# Properties predicted by machine learning for known or invented materials (not first-principles results)

With ML-DFT-r2SCAN, we obtain for ordered BeS0.5Se0.5 (I-42d, tetragonal) (remark: without LO-TO splitting) an ω_max(Γ) of 623 1/cm.
With ML-r2SCAN+U, we obtain for Cs8TiMo3O15 (Cm) (remark: without LO-TO splitting) an ω_max(Γ) of 926 1/cm.